Properties predicted by machine learning for known or invented materials.

an ML model of a dielectric-dependent hybrid+SOC gives the interface of YAl0.5Sc0.5O3 with AgTaO3 (substrate: NaNbO3(001)) (remark: this method failed a lab check) a valence-band edge of the first layer above that of the second layer of -0.87 eV.
ML-r²SCAN gives monoclinic Be5Pr2 (space group C2/c) a K0 of 59 GPa.
ML-r2SCAN+rVV10 gives a-Si-Al-O-N (cation ratio Si:Al = 53:47, N/(N+O) = 0.31) (remark: a learned potential made the glass) a per-atom formation energy of -2.41 eV per atom.
ML-r2SCAN+rVV10 gives amorphous Si39Sb43S18 (remark: a learned potential made the glass) a per-atom formation energy of 0.01 eV per atom.
ML-r2SCAN with HSE06's shift gives amorphous Ba54Zr46 oxide (remark: a learned potential made the glass; this method failed a lab check) an estimated E_Tauc of 5.01 eV.
ML-r2SCAN+rVV10 predicts that amorphous Nb57Y39Ni4 oxynitride with 50% N (remark: a learned potential made the glass) has an E-modulus of 121 GPa.
ML-DD-RSH-CAM predicts that a Br dopant on an O site in orthorhombic C19H20O (space group Cmc21) (remark: further charges may be stable) has a (−/0) charge transition level above the VBM of 5.34 eV.
ML-HSE06+SOC gives the interface of In0.25Al0.1875Ga0.5625As with In0.1875Ga0.8125As (substrate: GaAs(001)) (remark: this method failed a lab check) a conduction-band edge of the second layer above that of the first layer of -0.17 eV.
ML-r2SCAN+rVV10 with HSE06 band edges predicts that a tetragonal V8N (100) contact to orthorhombic Sb2S3 (100) (remark: this method failed a lab check) has a Schottky barrier Φn of 0.78 eV.
ML-r²SCAN gives a neutral Pt monovacancy in tetragonal AlMnPt6 (space group P4/mmm) (Pt-rich growth conditions) a formation energy of 1.51 eV.
ML-r²SCAN predicts that monoclinic Cu2MgS2Se2Si (space group Pc) has a K0 of 71 GPa.
an ML model of the study of adsorption in HSE06+D4 (starting from r2SCAN's structures) predicts that hexagonal Al5Ca5Sn(11-21) (space group P-6m2) has a ΔE_ads of H (HSE06-D4) of -0.69 eV.
ML-r2SCAN with HSE06 band edges predicts that LuSi on top of CdS (10-10) (remark: this method failed a lab check) has a Schottky barrier Φn of -0.09 eV.
ML-HSE06+SOC predicts that the interface of Hg0.0625Cd0.9375S with GaAs (substrate: GaAs(001)) (remark: this method failed a lab check) has a conduction-band edge of the second layer above that of the first layer of 0.64 eV.
ML-r²SCAN predicts that a-SiB (atomic ratio Si:B = 21:79) (remark: a learned potential made the glass) has a density of 4.42 g cm⁻³.
ML-r2SCAN with HSE06 band edges predicts that a native Ge interstitial in tetragonal iron orthogermanate (space group I4/mmm) (remark: further charges may be stable) has a (−/0) charge transition level above the VBM of 1.90 eV.